Machine-learning estimates, not calculations

crystal, symmetry, system, theory, remark, result
c-BN, -, defect pair of interstitial Na and a B vacancy, ML-estimated HSE06 hybrid DFT, shallow levels aren't counted, acceptor level (0/−) above Ev 1.88 eV
GaN, -, defect pair of interstitial vanadium and a Ga vacancy, estimated HSE06 hybrid DFT, shallow levels aren't counted, acceptor level (0/−) above Ev 2.46 eV
monoclinic HfO2, P21/c, Ni on Hf's site next to Sn on Hf's site, ML-predicted HSE06 hybrid DFT, shallow levels aren't counted, donor level (+/0) above Ev 0.6 eV
monoclinic InGaZnO4, "P2/m, monoclinic", "defect pair of a Na dopant on a Ga site and an Al dopant on a Zn site, chemically ordered alloy", ML-predicted HSE06 hybrid DFT, shallow levels aren't counted, donor level (+/0) above Ev 0.4 eV
cubic C, "Fd-3m, cubic", defect pair of interstitial Fe and O at a substitutional site, ML-HSE06 hybrid DFT, -, binding energy Eb for (O_C-Fe_i)^• from O_C^× + Fe_i^• (energy released on pairing) 2.99 eV
tetragonal SnO, "P4/nmm, tetragonal", "Ge_i migration, +2 charge state", estimated r2SCAN meta-GGA, -, migration barrier 0.96 eV
m-ZrO2, -, defect pair of interstitial Cu and a Na dopant on a Zr site, surrogate HSE06 hybrid DFT, shallow levels aren't counted, transition level (2−/4−) above Ev 5.19 eV
diamond cubic Si, Fd-3m, Te on Si's site next to interstitial Li, ML-HSE06 hybrid DFT, shallow levels aren't counted, double donor level (2+/+) above Ev 0.34 eV
ZnSe, -, "diffusion of Zn-site Re via Zn vacancies, -1 charge state", ML-predicted r2SCAN meta-GGA, -, migration barrier 1.73 eV
tetragonal SrTiO3, I4/mcm, K on Sr's site next to interstitial H, estimated HSE06 hybrid DFT, -, binding energy Eb for Fermi level at the host's own trapped hole's level (energy released on pairing) -0.09 eV
MgO, -, defect pair of an As dopant on an O site and an Al dopant on a Mg site, ML-estimated HSE06 hybrid DFT, -, binding energy Eb for EF = Ev + Eg/2 (energy released on pairing) 1.04 eV
low quartz (SiO2), -, defect pair of an O vacancy and a Zn dopant on a Si site, ML-HSE06 hybrid DFT, shallow levels aren't counted, donor level (+/0) above Ev 1.65 eV
bixbyite In2O3, Ia-3, Ga on O's site next to interstitial N, ML-estimated HSE06 hybrid DFT, shallow levels aren't counted, transition level (6+/4+) above Ev 0.2 eV
tetragonal HfSiO4, "I41/amd, tetragonal", defect pair of a P dopant on a Si site and a C dopant on an O site, surrogate HSE06 hybrid DFT, -, binding energy Eb for neutral pair from neutral constituents (energy released on pairing) 4.63 eV
zinc-blende InP, F-43m, Be on In's site next to interstitial Na, ML-estimated HSE06 hybrid DFT, -, binding energy Eb for (Be_In-Na_i)^× from Be_In′ + Na_i^• (energy released on pairing) 0.39 eV
4H-SiC, -, defect pair of a Ni dopant on a Si site and an As dopant on a Si site, estimated HSE06 hybrid DFT, shallow levels aren't counted, donor level (+/0) above Ev 0.64 eV